Estimated by a model fitted to DFT

Q: What does ML-estimated r2SCAN+rVV10 give for a cubic K3OI(100)/orthorhombic Ba3GeO(010) stack?
A: The separation work is 0.89 J m⁻².